Wherever a method is named below, the value is a machine-learned estimate of what it would give, not a calculation or measurement. Some random noise has been added.

The ML-predicted r2SCAN data give the interfacial segregation energy for a single vanadium interstitial located at the Si(001)/amorphous Si0.9Ge0.1O2 boundary (remark: an idealized interface; a learned potential made the glass) as about -0.22 eV.
Evaluating the relaxed separation work (lower of the values for leaving the impurity on the film or on the substrate) for the TiN(001)/TiSi2(111) (C49 structure) interface after the addition of O at 8.7 atoms per nm² (remark: this method has passed no lab check, and failed one on pairs that react) with ML-predicted r2SCAN+rVV10 gives about 0.4 J/m2.
If you need the capture energy (drop in energy on adding one neutral interstitial to the neutral cluster) for the vacancy-dopant cluster Si3V in Ge (Fd-3m) with the Cl_i defect attached, ML-predicted HSE06 gives 2.8 eV.
Evaluating the relaxed work of separation for Ru(0001) on PdCoO2(01-12) (delafossite structure) with 3/4 ML of C trapped beneath the film (remark: this method has passed no lab check, and failed one on pairs that react) with ML-predicted r2SCAN+rVV10 gives 2.1 J/m².
For the pair dissociation energy (energy needed to split the neutral pair into isolated neutral defects) of the 1NN complex of Se occupying one O site with the O interstitial in polar orthorhombic HfO2, ML-predicted HSE06 yields 0.24 eV.
